Estimates, from a fitted model

Columns: ML-estimated energy gap [eV]; ML-estimated volume modulus [GPa]
N1.6Bi0.4MgMnO6: 2.88 60
Al0.56In0.44P: 2.32 79
Ba2S5Zn: 2.76 42.4
SmBiW1.5Mo0.5O9: 3.05 89
GaSbSe0.15: 0.68 57
Cu0.47Ag0.53In5Se8: 1.08 35.7
BeCs2O4Si: 6.47 64
Na0.24K0.76Ag2PS4: 2.91 42.2
Ca2O8V2Zn: 3.08 87
Sm0.15Nd0.85FeO3: 2.06 176
Na2Sr0.9Ba0.1GeS4: 3.78 34.4
CuGeRb2S4: 2.41 24.9
O14STi4Yb2: 3.37 139
Cd0.5In2.23Ga0.02Ag0.25Te4: 0.77 28.5
KPdI3: 1.34 13.9
As2Mn3Se8Sn: 1.24 35.2
Tb0.15In0.85Sb2Se4Br: 1.33 29.1
Fm-3m Cs1.6K0.4InAgBr6: 2.49 22.9
BiLi5O4: 3.42 60
Al5CsSe12Zn4: 3.22 33.1
Pnma CFMn2O2: 4.22 101
Pbcm Ge5N9OY3: 3.24 152
Mg0.993Cd0.007Te: 3.54 39.8
P21/c Ba2As2S6: 2.80 26.8
KO2Y: 6.05 85
Br2Rh: 1.70 22.7
Rb2TeBr5.92Cl0.08: 2.04 15.2
La2Ga0.33SbS4.75Rh0.25: 1.63 56
C2/c K2Ge3Se4: 1.80 18.4
P2Rb3S8Y: 3.22 19.8
Ca2O2S3Sb2: 2.20 40.9
BeCs2La2O5: 4.94 70